Note: every value here is a machine-learned estimate of the named method's result; none was calculated or measured. Some random noise has been added.

The entry for Pb(001) on TaN(110) (rock salt structure) with 1.3e15 F atoms per square centimetre between them (remark: not checked against measurements) records the ML-predicted r2SCAN relaxed work of separation (cost per unit area of detaching the film, with the impurity on the more favourable face) as about 0.0 J/m².
Next is the vanadium interstitial bound to a vacant site bordered by four S in substitutional positions in Ge (Fd-3m), where ML-predicted HSE06 puts the neutral-interstitial binding energy at 2.68 eV.
Within the ML-predicted r2SCAN approximation, the interface segregation energy for Ta at an interstitial site sitting between the Pt2Sn3 film and the Si(001) surface (remark: an idealized interface) takes the value about -2.3 eV.
System: an interstitial Pt atom with one Au atom in an interstitial position as its nearest neighbour in silicon (remark: all defects neutral); functional: ML-predicted HSE06; defect-defect binding energy: 1.3 eV.
Entry for interstitial Li with Au at a site normally held by Ge as its nearest neighbour in SiGe, ordered as zinc blende (the real alloy is random) (remark: all defects neutral): ML-predicted HSE06 pair binding energy = 1.5 eV.
The ML-predicted r2SCAN number for the interface segregation energy (referenced to the dopant inside the semiconductor, negative if the best interface site attracts it) of an interstitial Cu atom at an interface site in the ZrW2/Si(110) stack (remark: an idealized interface) is -2.2 eV.
For Au(111) on KCl(001) (rock salt structure) with 5.1e14 F atoms per square centimetre trapped beneath the film (remark: not checked against measurements), the relaxed separation work (lower of the values for leaving the impurity on the film or on the substrate) expected from ML-predicted r2SCAN is 0.2 J/m².
In this work, the binding energy (separated minus paired, all defects neutral) for a defect pair in SiGe, ordered as zinc blende (the real alloy is random) with In substituting for Ge next to Cu substituting for Ge at the ML-predicted HSE06 level is 0.42 eV.
According to ML-predicted HSE06, the pair binding energy (neutral charge states, negative if unbound) for H at a site normally held by Se adjacent to the C_i defect in zinc-blende ZnSe equals about 3.4 eV.
Result for rhombohedral perovskite-type LaAlO3(11-20) covered first with N at 9.9 atoms per nm² and then with W(110) (remark: this method failed a lab check: a work of adhesion's change between two substrates), ML-predicted r2SCAN+rVV10 level, relaxed separation work (lower of the values for leaving the impurity on the film or on the substrate): 1.03 J/m2.
Applied to an interface between TiPt8 and Si(110) containing the Se_Si substitutional defect (remark: an idealized interface), ML-predicted r2SCAN gives the segregation energy (final minus initial energy as the dopant leaves the semiconductor interior for the best interface site) as -2.2 eV.
The short answer is that the ML-predicted r2SCAN segregation energy per atom (most stable interface position minus a position inside the semiconductor) for a single Ni interstitial at the junction of LaCu2 (relaxed from COD 1524225) and Si(001) (remark: an idealized interface) is -2.2 eV.
Property: pair dissociation energy (energy needed to split the neutral pair into isolated neutral defects); system: the 1NN complex of interstitial Au with W on the Si sublattice in Si (Fd-3m); ML-predicted HSE06 value: 2.59 eV.
Turning to a defect pair in GaAs with Au at an interstitial site next to the Sb-on-As substitution, the ML-predicted HSE06 binding energy (drop in energy from two distant neutral defects to one neutral pair) amounts to 0.1 eV.
This section concerns one Ga atom in place of a host Si atom with a single Re atom replacing Si as its nearest neighbour in silicon, whose binding energy (separated minus paired, all defects neutral) in ML-predicted HSE06 is 0.15 eV.
We report the ML-predicted r2SCAN interface segregation energy for a single Mo interstitial at the Y2In/Si(111) interface (remark: an idealized interface) as about -1.60 eV.
The entry for the As-on-Si substitution at the buried interface of V3Si-covered SiGe(110) (remark: an idealized interface) records the ML-predicted r2SCAN dopant segregation energy as -1.19 eV.
For MgO (Fm-3m) with one Ni atom in an interstitial position sitting right next to Bi at a site normally held by Mg, we find the ML-predicted HSE06 pair stabilization energy (energy saved by combining two neutral defects into a neutral complex) to be about 1.38 eV.
